Machine-learning estimates, not calculations

At the estimated HSE06 hybrid DFT level, the W_Hf-Ta_Hf associate in ferroelectric orthorhombic hafnium oxide (remark: shallow levels aren't counted) shows a transition level above valence band (+1/0) of 4.59 eV.
At the estimated HSE06 hybrid DFT level, the Pt_C-Cl_Si associate in 4H-silicon carbide (remark: shallow levels aren't counted) shows a transition level above valence band (+3/+2) of 0.65 eV.
According to ML-estimated HSE06 hybrid DFT, the Sb_Ga-F_N associate in wurtzite gallium nitride (remark: shallow levels aren't counted) has a transition level above valence band (+2/0) of 2.99 eV.
At the ML-estimated HSE06 hybrid DFT level, the Hf_Al-Fe_Al associate in α-alumina in #167 (remark: shallow levels aren't counted) shows a transition level above valence band (+1/0) of 3.43 eV.